Approximate values: calculated results with some random noise added.

Next is Sb in place of Ge or Si at the interface of Ge on Si0.25Ge0.75(001) (0.79×10¹⁴ per cm²) (remark: the alloy is an ordered stand-in), where approximate DFT (r2SCAN) puts the E_seg (relative to bulk Si0.25Ge0.75) at about 0.04 eV.
Within approximate DFT (r2SCAN), the interfacial segregation energy (Si bulk reference) for substitutional Ga on Ge or Si sites at the Si0.5Ge0.5/Si(111) interface (1.95 × 10¹⁴ atoms per square centimeter) (remark: the alloy is an ordered stand-in) comes to -0.3 eV.
The approximate DFT (r2SCAN) result for the E_seg (relative to bulk Si0.5Ge0.5) of Br as an interstitial at the interface of Si0.5Ge0.5 on Si(110) (0.6×10¹⁴ per cm²) (remark: another sort of site lies lower; the alloy is an ordered stand-in) is 0.04 eV.
We consider substitutional B on the Ga or In site at the In0.5Ga0.5P/GaAs(001) heterointerface (1.56 × 10¹⁴ atoms per square centimeter), for which the approximate hybrid DFT (HSE06) E_seg (relative to bulk GaAs) is -0.08 eV.
The E_seg (relative to bulk Al0.25Ga0.75As) for Cu_i at the Al0.25Ga0.75As/GaAs(001) heterointerface (0.78 × 10¹⁴ atoms per square centimeter), according to approximate DFT (r2SCAN), is about 0.01 eV.
System: substitutional Fe on the Ga or In site at the In0.25Ga0.75N/GaN(0001) heterointerface (2.85 × 10¹⁴ atoms per square centimeter) (remark: a nearly equal site gives another shift); functional: approximate DFT (r2SCAN); E_seg (relative to bulk In0.25Ga0.75N): 0.04 eV.
Estimated interfacial segregation energy (Si bulk reference) for substitutional Ga on Ge or Si sites at the Si0.75Ge0.25/Si(001) interface (1.69 × 10¹⁴ atoms per square centimeter) (remark: the alloy is an ordered stand-in) (approximate DFT (r2SCAN)): -0.11 eV.
Entry for a substitutional N impurity (Ge or Si site) at the Ge-on-Si(110) interface (1.59 × 10¹⁴ atoms per square centimeter) (remark: another sort of site lies lower): approximate DFT (r2SCAN) interfacial segregation energy (Si bulk reference) = -0.19 eV.
